Approximate values from a learned model for real and hypothetical materials (not first-principles results):

| crystal | space group | functional | remark | result |
|---|---|---|---|---|
| PbHfO$_3$/LaGa$_{0.25}$Sc$_{0.75}$O$_3$ heterojunction on Ba$_{0.5}$Pb$_{0.5}$Sn$_{0.5}$Ti$_{0.5}$O$_3$(001) | - | an ML model of a dielectric-dependent hybrid + spin-orbit coupling | this method failed a lab check | E$_c$(LaGa$_{0.25}$Sc$_{0.75}$O$_3$) - E$_c$(PbHfO$_3$) 2.20 eV |
| rhombohedral Sr$_{12}$Zr$_3$CO$_{20}$ | R-3 | ML-HSE06 hybrid DFT | - | high-frequency dielectric constant 3.32 |
| Rh(110)/1L-ZrNCl junction | - | ML-r2SCAN+rVV10 with HSE06 band edges | this method failed a lab check | E$_c$ − E$_F$ at the interface 0.06 eV |
| Al$_{0.875}$Ga$_{0.125}$As$_{0.8125}$P$_{0.1875}$/In$_{0.375}$Al$_{0.1875}$Ga$_{0.4375}$As$_{0.6875}$P$_{0.3125}$ heterojunction on GaAs(110) | - | ML-HSE06 + spin-orbit coupling | this method failed a lab check | E$_v$(Al$_{0.875}$Ga$_{0.125}$As$_{0.8125}$P$_{0.1875}$) - E$_v$(In$_{0.375}$Al$_{0.1875}$Ga$_{0.4375}$As$_{0.6875}$P$_{0.3125}$) -0.46 eV |